Estimates, from a fitted model

# ML-estimated fundamental band gap [eV]; ML-estimated modulus of elasticity [GPa]; ML-estimated melting temperature T_m [K]; ML-estimated ε_∞
Al0.77Ga0.23As, 2.19 110 1700 9
KLu7Te11, 1.14 49 1700 8.0
ReBWO8, 3.04 65 1000 3.9
CuNdCeS$_3$, 1.41 90 1600 8.0
V$_{0.98}$Ti$_{0.02}$Cu$_3$S$_4$, 1.35 61 1400 6.4
Ca$_{0.85}$Bi$_{0.15}$O, 3.02 150 2100 4.1
CuK$_2$Br$_2$Cl$_2$, 1.84 19 670 3.3
Mn$_{0.68}$Zn$_{0.32}$SiN$_2$, 3.71 240 1900 4.8